Estimated by a model fitted to DFT

With ML-predicted HSE06, we obtain for a Fe_i interstitial beside a Cu_i interstitial in beta-Ga2O3 (C2/m) (remark: shallow levels aren't counted) an energy of the +1/-1 transition above the valence band top of 4.12 eV.
With ML-estimated HSE06, we obtain for the Se_C-V_C complex in 3C-SiC (F-43m) (remark: shallow levels aren't counted) a +1/0 ionization level above the VBM of 2.21 eV.
With ML-HSE06, we obtain for the Si_Hf-Zn_Hf pair in HfZrO4 (Pc) (an ordered alloy) (remark: shallow levels aren't counted) a transition level above valence band (-2/-4) of 5.28 eV.
With ML-HSE06, we obtain for a complex of a C atom occupying a Si site and interstitial Si in silicon (remark: shallow levels aren't counted) a +2/0 charge-state transition energy above the VBM of 0.34 eV.
With ML-HSE06, we obtain for Cd on Al's site next to a vacancy of Al in sapphire (Al2O3) (remark: shallow levels aren't counted) a +2/+1 level relative to the VBM of 0.37 eV.
With ML-predicted HSE06, we obtain for substitutional Ti on the Hf site adjacent to substitutional Be on the Hf site in polar orthorhombic HfO2 (remark: shallow levels aren't counted) a transition level above valence band (-2/-3) of 4.16 eV.
Calculations on the Li_Ge-V_O complex in rutile GeO2 (P42/mnm) with ML-HSE06 (remark: shallow levels aren't counted) yield a +2/+1 level, VBM-referenced of 0.3 eV.
Calculations on a single Cr interstitial directly beside the Hf_In substitutional defect in bixbyite In2O3 with surrogate HSE06 (remark: shallow levels aren't counted) yield a (+3/+2) level measured from the valence band maximum of 1.76 eV.
Calculations on the 1NN complex of Sn occupying one La site with the Cr interstitial in hexagonal La2O3 with ML-HSE06 (remark: shallow levels aren't counted) yield a position of the +4/+3 level above the VBM of 1.76 eV.
Calculations on an empty N lattice site with an interstitial Co atom as its nearest neighbour in c-BN with ML-HSE06 (remark: shallow levels aren't counted) yield a location of ε(-1/-2) above the valence band edge of 5.52 eV.
With ML-HSE06, we obtain for a complex of substitutional Y on the Si sublattice and a vacant N site in beta-Si3N4 (remark: shallow levels aren't counted) a location of ε(-1/-2) above the valence band edge of 3.9 eV.